Surrogate-model predictions for possibly hypothetical materials (not first-principles results):

Q: What does an ML model of the study of adsorption in HSE06 (starting from r2SCAN+rVV10's structures) give for the (111) face of AgPtMg2 (No. 123)?
A: The energy of adsorption of CO from the Heyd–Scuseria–Ernzerhof (HSE06) functional is -1.0 eV.